a-Cr47Si53 (mass density 2.722 g cm⁻³) | ML-r²SCAN+rVV10 (remark: a learned potential made the glass) | formation energy: 0.19 eV/atom